Machine-learning estimates, not calculations

{"compound": "monoclinic HfO2", "space_group": "P21/c", "system": "Mg on Hf's site next to interstitial Co", "method": "surrogate HSE06", "remark": "shallow levels aren't counted", "transition level above valence band (-2/-3) [eV]": 5.55}
{"compound": "monoclinic zirconium oxide", "system": "V_{O}-Be_{i}", "method": "ML-estimated HSE06", "remark": "shallow levels aren't counted", "transition level above valence band (+4/+2) [eV]": 2.93}
{"compound": "diamond cubic Si", "space_group": "Fd-3m", "system": "Ag on Si's site next to Pd on Si's site", "method": "surrogate HSE06", "remark": "shallow levels aren't counted", "transition level above valence band (0/-1) [eV]": 0.62}